Approximate values from a learned model for real and hypothetical materials:

1. a-Si22.4Sc17.6O37.8N22.2: ML-DFT (r2SCAN) (remark: a learned potential made the glass) ΔEf -2.50 eV per atom
2. amorphous Ge13Ga19S68: ML-r2SCAN+D3 (remark: a learned potential made the glass) ΔEf -0.39 eV per atom
3. a-GeAsSe (atomic ratio Ge:As:Se = 15:32:53): ML-r2SCAN+D3 (remark: a learned potential made the glass) ΔEf -0.06 eV per atom
4. a-GaAsTeSe (atomic ratio Ga:As:Te:Se = 10:9:18:63): ML-r2SCAN+D3 (remark: a learned potential made the glass) ΔEf -0.09 eV per atom
5. a-Si23Ti10.3O66.7: ML-DFT (r2SCAN) (remark: a learned potential made the glass) ΔEf -2.94 eV per atom
6. a-GeAsSbTeSe (atomic ratio Ge:As:Sb:Te:Se = 10:33:13:38:6): ML-r2SCAN+D3 (remark: a learned potential made the glass) ΔEf 0.06 eV per atom
7. a-Al16.8Y11.6Si4.9Ta4.1O62.6: ML-DFT (r2SCAN) (remark: a learned potential made the glass) ΔEf -3.30 eV per atom
8. amorphous Si45Ta34Sc14Al7 oxide: ML-DFT (r2SCAN) (remark: a learned potential made the glass) ΔEf -3.03 eV per atom
9. a-Sr26.5Si9.1La7.8O56.5: ML-DFT (r2SCAN) (remark: a learned potential made the glass) ΔEf -3.18 eV per atom
10. amorphous GaGeP alloy (atomic ratio Ga:Ge:P = 66:7:27): ML-r2SCAN+D3 (remark: a learned potential made the glass) ΔEf -0.59 eV per atom
11. a-Si21.7Sr12.5Sc7.5O40.8N17.5: ML-DFT (r2SCAN) (remark: a learned potential made the glass) ΔEf -2.62 eV per atom
12. amorphous Sr49Si42Y9 oxynitride with 12% N: ML-DFT (r2SCAN) (remark: a learned potential made the glass) ΔEf -3.00 eV per atom
13. a-GeSiSbS (atomic ratio Ge:Si:Sb:S = 37:12:16:35): ML-r2SCAN+D3 (remark: a learned potential made the glass) ΔEf -0.16 eV per atom
14. amorphous S0.86Sb0.1Si0.04: ML-r2SCAN+D3 (remark: a learned potential made the glass) ΔEf -0.05 eV per atom
15. a-Al17.7Si15.2Sc4.1O63: ML-DFT (r2SCAN) (remark: a learned potential made the glass) ΔEf -3.08 eV per atom
16. a-Si26.8Zn13.8O43.4N16: ML-DFT (r2SCAN) (remark: a learned potential made the glass) ΔEf -2.12 eV per atom